- a-Al0.7Si0.3O1.2N0.3/AlGaAs2 insulator-semiconductor interface: ML-r2SCAN with hybrid band edges (remark: a learned potential made the glass; this method failed a lab check) electron barrier 1.6 eV
- CsCdAsSe3 (P21/c): ML-r2SCAN+rVV10 shear modulus 9 GPa
- carbon (P63/mmc, hexagonal), dilute Ir solute: ML-r2SCAN+rVV10 heat of solution from its element 5.6 eV
- BaHfWO6 (Cmmm): ML-DFT (r2SCAN) bulk modulus 116 GPa
- Pb14H9F3N4O (R3, rhombohedral): ML-r2SCAN+rVV10 energy of formation -0.5 eV/atom
- CuMg2Nb2O8(100) surface (P-1, triclinic), from the bulk band edges: ML-hybrid DFT (HSE06) ionization energy 8.0 eV
- Ti alloyed with Pt (T = 400 K): ML-DFT (r2SCAN) free energy of segregation to grain boundaries -0.4 eV
- TaPaB2O8 (P3, trigonal): ML-r2SCAN+rVV10 energy of formation -3.1 eV/atom
- Zr3Hf3Ca2Sr4O18 (P1, triclinic), T/K = 300: ML-DFT (r2SCAN) isotopically pure lattice thermal conductivity 2.6 W/(m K)
- In0.9375Al0.0625As0.875Sb0.125/In0.3125Al0.375Ga0.3125As0.6875Sb0.3125 heterostructure, coherently strained to (001)-oriented In0.375Ga0.625As: ML-HSE06+SOC (remark: this method failed a lab check) electron barrier from the first layer into the second 0.7 eV
- TaNiSe3 bilayer: ML-r2SCAN+rVV10 (remark: this method failed a lab check) work of separation 0.34 J/m²
- InPO4(010) [Cmcm]/ZrO2(111) [Fm-3m]: ML-r2SCAN+rVV10 with HSE06 band edges valence offset (film less substrate) -1.0 eV